Estimates for ideal, clean interfaces

At the estimated r2SCAN+rVV10 level, Tl(0001) on top of V-ended V₃Si(001) (remark: this method has passed no lab check, and failed one on pairs that react) shows a work of separation of 1.8 J/m^2.

According to estimated r2SCAN+rVV10, Cmcm HfSi2(001) on I4/mmm NbGa3(112) has a work of separation of 2.6 J/m^2.

At the estimated r2SCAN+rVV10 level, P63/mmc Zr(10-10) on Pca21 ZrO2(110) (remark: this method failed a lab check: work of separation) shows a work of separation of 3.2 J/m^2.

At the estimated r2SCAN+rVV10 level, cubic LaNi₂(100) on top of hexagonal Sr(101̄0) shows a work of separation of 1.5 J/m^2.

At the estimated r2SCAN+rVV10 level, Pnma Cr3C(010) on P63/mmc Ti3Al(0001) shows a work of separation of 5.4 J/m^2.

According to estimated r2SCAN+rVV10, tetragonal Hf₂Ge(101) on top of hexagonal NiSb(101̄0) has a work of separation of 2.5 J/m^2.

According to estimated r2SCAN+rVV10, orthorhombic CuTe(001) on top of cubic CoSi(100) has a work of separation of 0.9 J/m^2.

According to estimated r2SCAN+rVV10, Fm-3m Cu(100) on I-42m Cu2CdSiTe4(001) (remark: this method failed a lab check: work of separation) has a work of separation of 1.3 J/m^2.

According to estimated r2SCAN+rVV10, orthorhombic GeSe(100) on top of orthorhombic CaSO₄(100) has a work of separation of 0.2 J/m^2.

At the estimated r2SCAN+rVV10 level, orthorhombic IrSi(011) on top of tetragonal MoSi₂(101) shows a work of separation of 3 J/m^2.

According to estimated r2SCAN+rVV10, B2 VTc(100) on top of cubic SrTl(100) has a work of separation of 2.6 J/m^2.

At the estimated r2SCAN+rVV10 level, cubic HfRu(110) on top of cubic YPt₃(110) shows a work of separation of 4.9 J/m^2.

At the estimated r2SCAN+rVV10 level, triclinic HfZrO₄(101) [baddeleyite (-101)] on top of rhombohedral MgCN₂(011̄2) shows a work of separation of 1.6 J/m^2.

At the estimated r2SCAN+rVV10 level, I4/mmm Pa(110) on P6/mmm LaGa2(0001) shows a work of separation of 2.9 J/m^2.

According to estimated r2SCAN+rVV10, P42/mnm MgF2(100) on Cmc21 Zn2PN3(100) has a work of separation of 0.4 J/m^2.

According to estimated r2SCAN+rVV10, I4/mmm In(101) on Fd-3m LiGa(110) has a work of separation of 1.1 J/m^2.